Estimates from a network trained on simulations for materials that may not exist (not first-principles results)

crystalline ReCo/HfSiO<sub>4</sub> interface, with 2 O/nm² at the interface | ML-r2SCAN (remark: a learned potential made the glass) | work of adhesion W<sub>ad</sub> for rigid separation 1.22 J m-2
Zr3N4 [Pnma], Ti on Zr's site | an ML model of the study of a defect (r2SCAN, against HSE06's band edges) (remark: further charges may be stable) | defect formation energy (DFE) with E<sub>F</sub> at the center of the band gap, under defect-favoring growth conditions 0.75 eV
ZnInAlO<sub>4</sub> [Cmcm], point defect Be<sub>In</sub> | ML-r2SCAN with HSE06 band edges (remark: further charges may be stable) | acceptor level (0/-) above E<sub>v</sub> 1.41 eV
I4/mmm Ba<sub>2</sub>SnO<sub>4</sub>(001)/F-43m BeS(110) | ML-r2SCAN+rVV10 with HSE06 band edges | valence band offset of the film with respect to the substrate 1.08 eV
9R Cu, Pt at infinite dilution | ML-r2SCAN+rVV10 | dissolution energy from the elemental solute -0.45 eV
ordered Mg<sub>0.2</sub>Zn<sub>0.8</sub>S [P3m1], point defect Ni<sub>Mg</sub> | ML-r2SCAN with HSE06 band edges (remark: further charges may be stable) | acceptor level (0/-) above E<sub>v</sub> 2.46 eV
CaY3Se4 [Cmmm], (150) surface | ML-RPBE | hydrogen adsorption energy calculated with the RPBE functional 0.08 eV
Ru<sub>2</sub>Ir<sub>3</sub> [C2/c], (112)-oriented surface | ML-r2SCAN | work function 5.37 eV
K2Ba2AsP [P-6m2] | ML-r2SCAN | predicted bandgap 1.06 eV
Co<sub>4</sub>Ge<sub>3</sub> [P4/mbm] | ML-r2SCAN+rVV10 | B<sub>0</sub> 178 GPa
Rb<sub>2</sub>TiTeO<sub>6</sub> [Fm-3m] | ML-r2SCAN+rVV10 | hole mass 2.20 mₑ
In<sub>x</sub>Al<sub>1−x</sub>N (x = 0.125)/ZnO on a (0001) In<sub>0.375</sub>Ga<sub>0.625</sub>N substrate | ML-HSE06+SOC (remark: this method failed a lab check) | valence band offset of the first layer with respect to the second layer -0.31 eV
Sr5Sc4Ge10 [Cmmm], (010) surface | ML-r2SCAN | γ<sub>surf</sub> 0.42 J m-2
SnZrO<sub>4</sub> [P2<sub>1</sub>], point defect Ge<sub>O</sub> | ML-r2SCAN with HSE06 band edges (remark: further charges may be stable) | acceptor level (0/-) above E<sub>v</sub> 3.58 eV
BeP<sub>2</sub>O<sub>6</sub> [P2<sub>1</sub>/c], point defect Be<sub>P</sub> | ML-r2SCAN with HSE06 band edges (remark: further charges may be stable) | acceptor level (0/-) above E<sub>v</sub> 2.71 eV
RhPdAuSn [Pmmm] | ML-HSE06 | predicted bandgap 0.00 eV
amorphous Si66Zr27B7 oxide | ML-r2SCAN (remark: a learned potential made the glass) | zero-frequency dielectric constant 6.44
Na3Ca3AlP4 [P63mc] | ML-G0W0 with spin-orbit coupling | predicted bandgap 2.21 eV
RuNb<sub>5</sub>C<sub>3</sub> [P31m] | ML-r2SCAN | predicted bandgap 0.00 eV
La3PoTe2 [Fddd] | ML-r2SCAN | intrinsic resistivity at 300 K 38.3 μΩ-cm
pabstite (BaO9Si3Sn), silicon-site aluminum (AlSi) | ML-HSE06 (remark: further charges may be stable) | acceptor level (0/-) above E<sub>v</sub> 1.10 eV
Zr<sub>2</sub>NbGe<sub>6</sub> [C222] | ML-r2SCAN | intrinsic resistivity at 300 K 20.7 μΩ-cm
Ca<sub>3</sub>LaRh [C2/m] | ML-r2SCAN | formation enthalpy -0.29 eV atom⁻¹
Be<sub>2</sub>Ga<sub>2</sub>SiRu [Cmcm] | ML-r2SCAN | modulus of elasticity in shear 83 GPa